Learned estimates of DFT results for real and hypothetical materials

| Formula | Theory | Remark | Valence band lineup (film measured from the substrate) [eV] |
|---|---|---|---|
| rhombohedral SrCN2(01-12) covered by orthorhombic FeP2(010) | ML-r2SCAN+rVV10 with HSE06 band edges | - | 0.94 |
| cubic In2O3(100) covered by orthorhombic Ba2ZnAs2(010) | ML-r2SCAN+rVV10 with HSE06 band edges | - | 3.01 |
| R-3c GaF3(01-12) on R-3m KErS2(10-14) | ML-r2SCAN+rVV10 with HSE06 band edges | 4f levels left out | -5.71 |
| cubic C(100) covered by cubic Ca3SnO(110) | ML-r2SCAN+rVV10 with HSE06 band edges | - | 1.71 |
| rhombohedral NaInSe2(01-12) covered by tetragonal MgF2(100) | ML-r2SCAN+rVV10 with HSE06 band edges | - | -4.95 |
| cubic Si(100) covered by β-Li3Sb(100), fit 4 | ML-r2SCAN+rVV10 with HSE06 band edges | - | 0.34 |
| HfO2(001) (Pbca) covered by zircon-type TbAsO4(100) | ML-r2SCAN+rVV10 with HSE06 band edges | 4f levels left out | -0.50 |
| tetragonal AgTcO4(001) covered by rhombohedral TlBiS2(10-11) | ML-r2SCAN+rVV10 with HSE06 band edges | - | 2.22 |
| monoclinic Ga2O3(100) covered by B3 BeTe(110), fit 2 | ML-r2SCAN+rVV10 with HSE06 band edges | - | 3.37 |
| orthorhombic LaScO3(100) covered by cubic CuI(110) | ML-r2SCAN+rVV10 with HSE06 band edges | - | 2.29 |
| cubic InP(100) covered by orthorhombic Ba2ZnSb2(010) | ML-r2SCAN+rVV10 with HSE06 band edges | - | 0.68 |
| tetragonal CuGaS2(110) covered by cubic SnTe(100), fit 2 | ML-r2SCAN+rVV10 with HSE06 band edges | - | 1.06 |
| orthorhombic ScAlO3(001) covered by orthorhombic BaZnF4(010) | ML-r2SCAN+rVV10 with HSE06 band edges | - | -2.59 |
| F-43m ZnSe(110) on Pnnm FeP2(101) | ML-r2SCAN+rVV10 with HSE06 band edges | - | -0.58 |
| cubic Ba2MgWO6(110) covered by cubic CaO(100) | ML-r2SCAN+rVV10 with HSE06 band edges | - | 1.15 |
| stannite-type Ag2ZnSnS4(001) covered by trigonal ThCu2P2(10-11) | ML-r2SCAN+rVV10 with HSE06 band edges | - | 1.10 |
| monoclinic La2Si2O7(001) covered by orthorhombic BaPdS2(010) | ML-r2SCAN+rVV10 with HSE06 band edges | - | 2.56 |
| monoclinic LuNbO4(010) covered by tetragonal CuGaSe2(110) | ML-r2SCAN+rVV10 with HSE06 band edges | - | 3.53 |
| tetragonal Pr2O2Te(101) covered by hexagonal MoTe2(0001) | ML-r2SCAN+rVV10 with HSE06 band edges | 4f levels left out | -0.88 |
| cubic CoAl2O4(110) covered by cubic AlP(110) | ML-r2SCAN+rVV10 with HSE06 band edges | - | 1.41 |
| orthorhombic ScAlO3(100) covered by cubic Mg2Sn(111), fit 2 | ML-r2SCAN+rVV10 with HSE06 band edges | - | 4.94 |
| cuprite Cu2O(110) covered by orthorhombic Ba5Sb4(100) | ML-r2SCAN+rVV10 with HSE06 band edges | - | 0.97 |
| orthorhombic Si2CN4(100) covered by tetragonal AlInP2(001) [zincblende (100)] | ML-r2SCAN+rVV10 with HSE06 band edges | - | 1.46 |
| InSe(0001) (P63/mmc) covered by orthorhombic FeSe2(101) | ML-r2SCAN+rVV10 with HSE06 band edges | - | 0.24 |